This document contains no calculations or measurements, only machine-learned estimates of what each named method would give. Some random noise has been added.

Entry for Bi on Ge's site next to C on Ge's site in diamond-cubic Ge (Fd-3m): ML-estimated HSE06 association energy (neutral pair from neutral constituents, positive means attraction) = 0.2 eV.
Estimated relaxed work of separation for the Sb(0001)/W2B(101) (CuAl2 structure) junction incorporating 4.9 atoms of C per square nanometre (remark: not checked against measurements) (ML-estimated r²SCAN): 0.9 J/m^2.
For a complex of an Au interstitial and interstitial B in zinc-blende boron monoarsenide, the association energy (neutral defects, positive means attraction) at the ML-estimated HSE06 level of theory is 2.38 eV.
The ML-estimated r²SCAN+rVV10 functional places the work of separation (relaxed separated slabs minus the joined interface, per unit area, with the impurity on its preferred side) for Pd(001) on TiN(001) (rock salt structure) with 4.2 atoms of B per square nanometre trapped beneath the film (remark: this method has passed no lab check, and failed one on pairs that react) at about 2.3 J/m^2.
For Be(0001) in contact with Ti-terminated TiB2(0001) (aluminium diboride structure) across an interface containing 1.6e14 S atoms per square centimetre (remark: not checked against measurements), the ML-estimated r²SCAN impurity-modified work of separation is 2.8 J/m^2.
As for the N-on-Si substitution at the interface of Nb3Rh on Si(110) (remark: an idealized interface), the segregation energy (negative when the best interface site is more stable than a site inside the semiconductor) with ML-estimated r²SCAN comes out at about -3.8 eV.
For reference, the ML-estimated r²SCAN interfacial dopant segregation energy for one Sc atom in an interstitial position at an interface site in the NbRh3 (relaxed from COD 1539040)/Si(001) stack (remark: an idealized interface) is -2.9 eV.
Applied to a single O interstitial at the Si(001) face beneath a layer of Sc2Pt (remark: an idealized interface), ML-estimated r²SCAN gives the interfacial segregation energy (energy at the preferred interface site, taking the semiconductor interior as zero) as about -2.16 eV.
For a F–Al defect pair (F_O–Alᵢ) in anatase (TiO₂), the binding energy (positive if they attract) (between neutral defects) at the ML-estimated HSE06 level of theory is -0.4 eV.
According to ML-estimated HSE06, the pairing energy (isolated neutral defects minus neutral pair, positive if bound) for C on the Mo sublattice immediately neighbouring the Se vacancy in monolayer MoSe2 equals about 2.49 eV.
Entry for an overlayer of Sb(0001) on AlN(11-20) (wurtzite structure) with S at an areal density of 4.7 nm^-2 at the buried interface (remark: this method failed its lab check): ML-estimated r²SCAN+rVV10 relaxed work of separation = about 0.1 J/m^2.
Property: relaxed separation work; system: an overlayer of Y(0001) on TaN(10-11) (ε-TaN structure) with B at an areal density of 2.9 nm^-2 at the buried interface (remark: this method has passed no lab check, and failed one on pairs that react); ML-estimated r²SCAN+rVV10 value: about 3.68 J/m^2.
